Properties predicted by machine learning for materials that may not exist.

ML-r2SCAN+rVV10 with HSE06 band edges predicts that ML SnS2/VTe2 (remark: this method failed a lab check) has an electron barrier of 0.26 eV.

ML-r2SCAN+rVV10 with HSE06 band edges predicts that ML arsenene/VTe2 (remark: this method failed a lab check) has an electron barrier of 1.19 eV.

ML-r2SCAN+rVV10 with HSE06 band edges gives ML phosphorene/IrO2(110) (remark: this method failed a lab check) an electron barrier of 0.30 eV.

ML-r2SCAN+rVV10 with HSE06 band edges predicts that ML BiOI/ZrTe2 (remark: this method failed a lab check) has an electron barrier of 0.18 eV.

ML-r2SCAN+rVV10 with HSE06 band edges predicts that monolayer ZrS3 on Ta2Se (remark: this method failed a lab check) has an electron barrier of 0.09 eV.

ML-r2SCAN+rVV10 with HSE06 band edges gives ML WS2/Ni(100) (remark: this method failed a lab check) an electron barrier of 0.86 eV.

ML-r2SCAN+rVV10 with HSE06 band edges gives ML α-In2Se3 (tetrahedral In down)/VN(100) (remark: this method failed a lab check) an electron barrier of 0.04 eV.

ML-r2SCAN+rVV10 with HSE06 band edges predicts that monolayer BiOI on Ga(010) (remark: this method failed a lab check) has an electron barrier of -0.36 eV.